| compound | theory | remark | formation energy [eV/atom] |
|---|---|---|---|
| glassy TiO2-doped SiO2 (17 mol% TiO2) | ML-r2SCAN | a learned potential made the glass | -2.9 |